Rough figures, taken from calculations and perturbed at random.

Within approximate r²SCAN+rVV10, the unrelaxed interfacial cleavage energy for a TiN(110) contact to monolayer SnS (remark: the sheet didn't stay whole) comes to 3.8 J m-2.
We consider a Nb₃Ru gate electrode on a-HfO₂ (remark: a learned potential made the glass), for which the approximate DFT-r2SCAN work of separation with slabs frozen at the interface geometry is about 3.2 J m-2.
Approximate DFT-r2SCAN puts the work of separation with slabs frozen at the interface geometry for crystalline MoN on amorphous HfO2 with 7 O/nm² between them (remark: a learned potential made the glass) at 3.44 J m-2.
Evaluating the work of separation with slabs frozen at the interface geometry for a crystalline Ti gate electrode on a-Al₂O₃, with 2 interfacial O atoms per nm² (remark: a learned potential made the glass) with approximate DFT-r2SCAN gives about 3.86 J m-2.
The value we adopt for the approximate DFT-r2SCAN work of separation with slabs frozen at the interface geometry of a crystalline HfWC₂ gate electrode on a-Al₂O₃ (remark: a learned potential made the glass) is 1.2 J m-2.
When a Nb₃Zr gate electrode on a-Al₂O₃ (remark: a learned potential made the glass) is treated with approximate DFT-r2SCAN, the work of separation with slabs frozen at the interface geometry is about 3.09 J m-2.
The approximate DFT-r2SCAN value of the work of separation with slabs frozen at the interface geometry for Sb3Ir on amorphous Al2O3 (remark: a learned potential made the glass) is 0.27 J m-2.
When a TaC(100) contact to monolayer MoSe₂ is treated with approximate r²SCAN+rVV10, the unrelaxed interfacial cleavage energy is 0.5 J m-2.
Density functional theory with approximate r²SCAN+rVV10 puts the unrelaxed interfacial cleavage energy for a Ti₃C₂Cl₂ contact to monolayer PtS₂ at 0.09 J m-2.
What does approximate DFT-r2SCAN give for the work of separation with slabs frozen at the interface geometry of CoPt on amorphous SiO2 (remark: a learned potential made the glass)? about 0.41 J m-2.
In this work, the work of separation with slabs frozen at the interface geometry for a crystalline Ta₃WN₄ gate electrode on a-ZrO₂ (remark: a learned potential made the glass) at the approximate DFT-r2SCAN level is about 1.67 J m-2.
Entry for monolayer SnS2 on Ti(11-20) (remark: the sheet didn't stay whole): approximate r²SCAN+rVV10 unrelaxed interfacial cleavage energy = about 10.52 J m-2.
The approximate r²SCAN+rVV10 result for the unrelaxed interfacial cleavage energy of an IrTe₂ contact to monolayer BiOI is about 0.55 J m-2.
